# ML estimates (not simulated directly)

Compound	Space group	Case	Method	Remark	Result
magnesium disulfate (MgS2O7)	Pm, no. 6	-	ML-r2SCAN	-	total (electronic + ionic) dielectric constant 4.58
Ir2Ga13	P-1, no. 2	-	ML-r2SCAN	-	predicted band-gap energy 0.00 eV
Sc2Si	I4/mcm, no. 140	migration of the scandium vacancy, path: the easiest	ML-r2SCAN on a learned potential's paths	-	migration energy 0.84 eV
B68N32 glass (2.987 g/cm3)	-	-	ML-r2SCAN+rVV10	a learned potential made the glass	formation energy per atom -0.42 eV atom⁻¹
Li2SiHgTe2Se2	Pmn21, no. 31	-	ML-r2SCAN	-	clamped-ion permittivity ε_∞ computed with the r2SCAN functional 6.52
Tl3VCl6	C2/c, no. 15	-	ML-r2SCAN+U+rVV10	-	electron effective mass 13.0 m₀
Sr2AuP	R3m	-	ML-TASK	-	predicted band-gap energy 1.49 eV
HfCuOTe	P4/nmm	Cu migration by the interstitial mechanism, charge: 1, path: the easiest	ML-HSE06 on a learned potential's paths	-	migration energy 0.14 eV
junction between β-Lu2O3 and β-AlGaO3 on β-Al0.75In0.25GaO3(001)	-	-	an ML model of a dielectric-dependent hybrid + spin-orbit coupling	this method failed a lab check	conduction band lineup (β-AlGaO3 measured from β-Lu2O3) -0.82 eV
La6Ga3Fe4Ni3W2	R3m, no. 160	-	ML-r2SCAN	-	ΔE_f -0.16 eV atom⁻¹
amorphous Si53Mo37La10 oxynitride with 45% N	-	-	ML-r2SCAN with HSE06's shift	a learned potential made the glass; this method failed a lab check	predicted E_Tauc 3.36 eV
Ag2CuPO4	P21, no. 4	migration of the oxygen vacancy, path: the easiest	ML-r2SCAN on a learned potential's paths	-	migration energy 0.63 eV
In2O3-ZnO-ZrO2 glass (35.4 mol% ZnO and 10.8 mol% ZrO2, balance In2O3)	-	-	ML-r2SCAN+rVV10	a learned potential made the glass	formation energy per atom -1.88 eV atom⁻¹
V12Rh3Sb	Pmmm	-	ML-r2SCAN	-	ω_p 2.36 eV
Y16CrW15O48	P-1, no. 2	-	ML-r2SCAN+U	-	bulk modulus 190 GPa
TiAlN2(001) [P4/mmm] [rock salt (100)] covered by As2Te3(100) [C2/m]	-	-	ML-r2SCAN+rVV10	this method failed a lab check	interfacial work of separation 1.28 J/m²
Li2NiMn2AlO8	P-1, no. 2	-	ML-r2SCAN+U and HSE06	-	total (electronic + ionic) dielectric constant 11.1
Y6MnGe2S14	P3, no. 143	-	ML-r2SCAN	-	ΔE_f -1.79 eV atom⁻¹
Ag(100)/MoTe2 monolayer junction	-	-	ML-r2SCAN+rVV10	-	unrelaxed separation energy per unit area 0.79 J/m²
NaTlS2O7	P-1, no. 2	neutral sulfur monovacancy (VS), S-rich	ML-r2SCAN	-	formation energy E_f 7.22 eV
Ge0.86Sc0.14OxNy glass (N/(N+O) = 0.36)	-	-	ML-r2SCAN	a learned potential made the glass	formation energy per atom -1.66 eV atom⁻¹
TlBa2RhTa2O9	P-3m1	(10-13) surface	ML-RPBE	-	ΔE_H (RPBE) -0.72 eV
Te84As8In8 glass	-	-	ML-r2SCAN+rVV10	a learned potential made the glass	density 5.71 g/cc
P63/mmc Ru(0001) on R-3m B6As(01-12)	-	-	ML-r2SCAN+rVV10	this method failed a lab check	interfacial work of separation 3.79 J/m²
Sr2EuMoO6	P21/c, no. 14	-	ML-HSE06	-	predicted band-gap energy 0.52 eV
MgTe2	Pnnm	(001) surface, from the bulk band edges	ML-HSE06	-	VBM depth below vacuum 5.33 eV
N68Co32 glass (1.646 g/cm3)	-	-	ML-r2SCAN+rVV10	a learned potential made the glass	Young's modulus E 66 GPa
junction between Al0.9375Ga0.0625As0.6875P0.3125 and InAlP (In fraction 0.25) on GaAs(001)	-	-	ML-HSE06 + spin-orbit coupling	this method failed a lab check	valence band lineup (Al0.9375Ga0.0625As0.6875P0.3125 measured from In0.25Al0.75P) 0.21 eV
ordered Cs1.5K0.5AuSb	Pm, no. 6	-	ML-r2SCAN+rVV10	-	predicted band-gap energy 1.19 eV
Ge45Ti23S19Se13 glass	-	-	ML-r2SCAN with HSE06's shift	a learned potential made the glass; this method failed a lab check	predicted E_Tauc 1.31 eV
crystalline Hf3ScN4 electrode on Al2O3, with 2 O/nm² at the interface	-	-	ML-r2SCAN	a learned potential made the glass	unrelaxed interfacial separation energy per unit area 3.75 J/m²
Nb0.52Ta0.48O2.5 glass	-	-	ML-r2SCAN with HSE06's shift	a learned potential made the glass; this method failed a lab check	predicted E_Tauc 4.27 eV